Surrogate-model predictions for possibly hypothetical materials:

NaAgSiF6 (space group P21212) | ML-r2SCAN | strongest infrared line: 694 cm-1
La6Co2O (space group P2_1/c, No. 14) | ML-r2SCAN | highest plasma frequency: 1.9 eV
Ga3RhN4 (space group Cm) | ML-HSE06 | refractive index: 2.7
CuBa5Br12 (space group C2/m, No. 12) | ML-r2SCAN+rVV10 shifted to the HSE06 gap | onset of direct absorption at 1 per μm: 2.1 eV
Cs3Gd2I9 (space group P6_3/mmc, No. 194) | ML-r2SCAN+rVV10 | transverse sound speed: 1.11 km/s
AgGeBO4 (space group I-4) | ML-r2SCAN shifted to the HSE06 gap | predicted onset above band gap: 0.86 eV
Ca2Hf8ScAl6Ni13 (space group I4/mmm, No. 139) | ML-r2SCAN (remark: probably metallic, and in good metals electrons carry most of the heat) | minimum lattice thermal conductivity: 0.9 W/(m K)
LaAuTiO3 (space group R3c, No. 161) | ML-DD-r2SCANH with spin-orbit coupling | excess of the least direct gap over the band gap by DD-r2SCANH: 0.05 eV
Ag6CoGe2 (space group P-62m) | ML-r2SCAN | interband ε2 (1.5 eV): 31
GaTaO4 (space group Pnc2, No. 30) | ML-r2SCAN | predicted least direct gap slope with log volume: -3.2 eV
NiVTcO7 (space group R-3, No. 148) | ML-HSE06 | predicted least direct gap: 3.5 eV
MgNiPdF6 (space group P-31c, No. 163) | ML-r2SCAN | predicted least direct gap slope with log volume: 0.1 eV